Machine-learning estimates, not calculations

{"formula": "TiO2", "sg": "I41/amd", "case": "Cl migration by the interstitial mechanism, anatase, charge +3", "xc": "ML-predicted r2SCAN", "migration barrier [eV]": 1.44}
{"formula": "beta-Si3N4", "sg": "P63/m", "case": "Mn on Si's site next to interstitial Be", "xc": "surrogate HSE06", "E_b for (Mn_{Si}-Be_{i})²⁻ from Mn_{Si}²⁻ + Be_{i}⁰ (> 0 is attractive) [eV]": 0.83}
{"formula": "beta-Ga2O3", "sg": "C2/m", "case": "Sr on Ga's site next to interstitial Na", "xc": "surrogate HSE06", "E_b for Fermi level at the host's own trapped hole's level (> 0 is attractive) [eV]": -0.02}
{"formula": "zinc blende SiGe", "case": "C–Be complex (C_{Si}–Be_{Ge}), ordered alloy structure", "xc": "ML-HSE06", "E_b for E_F at the CBM (> 0 is attractive) [eV]": -0.07}
{"formula": "hexagonal La2O3", "sg": "P-3m1", "case": "S–Mg complex (S_{O}–Mg_{La})", "xc": "ML-estimated HSE06", "remark": "shallow levels aren't counted", "(7+/5+) charge transition level below the CBM [eV]": 4.67}
{"formula": "h-BN", "sg": "P63/mmc", "case": "Al on B's site next to Re on B's site", "xc": "estimated HSE06", "E_b for neutral pair from neutral constituents (> 0 is attractive) [eV]": 0.67}
{"formula": "α-quartz SiO2", "sg": "P3221", "case": "vacancy of Si next to interstitial K", "xc": "ML-estimated HSE06", "remark": "shallow levels aren't counted", "(-/2-) charge transition level below the CBM [eV]": 2.93}
{"formula": "2H-WS2", "case": "H–Ga complex (H_{i}–Ga_{W})", "xc": "surrogate HSE06", "E_b for E_F at midgap (> 0 is attractive) [eV]": 1.48}
{"formula": "In1 P1", "case": "Ga–Ga complex (Ga_{P}–Ga_{In})", "xc": "ML-predicted HSE06", "E_b for (Ga_{In}-Ga_{P})²⁻ from Ga_{In}⁰ + Ga_{P}²⁻ (> 0 is attractive) [eV]": 0.14}
{"formula": "monoclinic HfO2", "case": "Ta–Mn complex (Ta_{Hf}–Mn_{Hf})", "xc": "surrogate HSE06", "remark": "shallow levels aren't counted", "(2+/+) charge transition level above the VBM [eV]": 0.87}
{"formula": "Si", "case": "Cu–Pd complex (Cu_{i}–Pd_{Si})", "xc": "estimated HSE06", "remark": "shallow levels aren't counted", "acceptor ionization energy (0/-) [eV]": 0.85}
{"formula": "ZnTe", "sg": "F-43m", "case": "Hf on Zn's site next to Zr on Zn's site", "xc": "ML-estimated HSE06", "E_b for E_F at midgap (> 0 is attractive) [eV]": -0.11}
{"formula": "4H-SiC", "sg": "P63mc", "case": "S on Si's site next to interstitial Co", "xc": "estimated HSE06", "E_b for (S_{Si}-Co_{i})³⁺ from S_{Si}²⁺ + Co_{i}⁺ (> 0 is attractive) [eV]": -1.07}
{"formula": "HfSiO4", "sg": "I41/amd", "case": "Mg on Hf's site next to Sn on Hf's site", "xc": "ML-predicted HSE06", "remark": "shallow levels aren't counted", "(2-/4-) charge transition level below the CBM [eV]": 1.44}
{"formula": "C", "sg": "Fd-3m", "case": "Sn–Si complex (Sn_{C}–Si_{C})", "xc": "ML-predicted HSE06", "remark": "shallow levels aren't counted", "(2+/+) charge transition level above the VBM [eV]": 0.2}
{"formula": "rutile GeO2", "sg": "P4_2/mnm", "case": "H–Br complex (H_{i}–Br_{O})", "xc": "ML-estimated HSE06", "remark": "shallow levels aren't counted", "(2+/0) charge transition level above the VBM [eV]": 3.71}
{"formula": "cuprite (Cu2O)", "case": "Si–Sc complex (Si_{Cu}–Sc_{Cu})", "xc": "surrogate HSE06", "E_b for (Sc_{Cu}-Si_{Cu})⁺ from Sc_{Cu}⁺ + Si_{Cu}⁰ (> 0 is attractive) [eV]": 0.72}
{"formula": "Al1 N1", "case": "Co–Ca complex (Co_{i}–Ca_{Al})", "xc": "ML-HSE06", "remark": "shallow levels aren't counted", "(2+/+) charge transition level above the VBM [eV]": 0.79}
{"formula": "Mg1 O1", "case": "Li–H complex (Li_{i}–H_{i})", "xc": "estimated HSE06", "remark": "shallow levels aren't counted", "(2+/0) charge transition level above the VBM [eV]": 4.29}
{"formula": "diamond-cubic Ge", "sg": "Fd-3m", "case": "vacancy of Ge next to interstitial N", "xc": "ML-HSE06", "E_b for neutral pair from neutral constituents (> 0 is attractive) [eV]": 2.3}
{"formula": "zinc-blende GaAs", "sg": "F-43m", "case": "Y on Ga's site next to interstitial Ni", "xc": "surrogate HSE06", "E_b for (Y_{Ga}-Ni_{i})²⁺ from Y_{Ga}⁰ + Ni_{i}²⁺ (> 0 is attractive) [eV]": 0.13}
{"formula": "N1 Ti1", "case": "vacancy-mediated Sb diffusion on the N sublattice", "xc": "surrogate r2SCAN", "migration barrier [eV]": 3.87}
{"formula": "O2 Zr1", "sg": "P4_2/nmc", "case": "Sr hopping between interstitial positions, tetragonal, q = +2", "xc": "estimated HSE06", "migration barrier [eV]": 2}
{"formula": "Li1 O3 Ta1", "sg": "R3c", "case": "Ge hopping between interstitial positions, rhombohedral, q = +2", "xc": "ML-HSE06", "migration barrier [eV]": 1.74}
{"formula": "wurtzite GaN", "sg": "P63mc", "case": "Li on Ga's site next to Zr on Ga's site", "xc": "ML-estimated HSE06", "remark": "shallow levels aren't counted", "acceptor ionization energy (0/-) [eV]": 0.72}
{"formula": "sphalerite (ZnS)", "case": "Na–Na complex (Na_{Zn}–Na_{Zn})", "xc": "ML-estimated HSE06", "remark": "shallow levels aren't counted", "(-/2-) charge transition level below the CBM [eV]": 2.91}
{"formula": "tetragonal SrTiO3", "sg": "I4/mcm", "case": "Zn–Zn complex (Zn_{Ti}–Zn_{Ti})", "xc": "ML-predicted HSE06", "E_b for (Zn_{Ti}-Zn_{Ti})²⁻ from Zn_{Ti}²⁻ + Zn_{Ti}⁰ (> 0 is attractive) [eV]": 0.37}
{"formula": "cubic Sc2O3", "sg": "Ia-3", "case": "Be on Sc's site next to Nb on Sc's site", "xc": "ML-HSE06", "E_b for neutral pair from neutral constituents (> 0 is attractive) [eV]": 3.73}
{"formula": "α-Al2O3", "case": "Li–Mo complex (Li_{i}–Mo_{Al})", "xc": "surrogate HSE06", "remark": "shallow levels aren't counted", "(-/2-) charge transition level above the VBM [eV]": 7.66}
{"formula": "alpha-BeO", "case": "F–Cl complex (F_{O}–Cl_{O})", "xc": "ML-HSE06", "E_b for neutral pair from neutral constituents (> 0 is attractive) [eV]": 3.08}
{"formula": "fluorite CaF2", "case": "C–Be complex (C_{F}–Be_{Ca})", "xc": "surrogate HSE06", "E_b for (Be_{Ca}-C_{F})⁰ from Be_{Ca}⁰ + C_{F}⁰ (> 0 is attractive) [eV]": 1.87}
{"formula": "cassiterite (SnO2)", "case": "N–Sr complex (N_{i}–Sr_{Sn})", "xc": "ML-estimated HSE06", "E_b for neutral pair from neutral constituents (> 0 is attractive) [eV]": 3.67}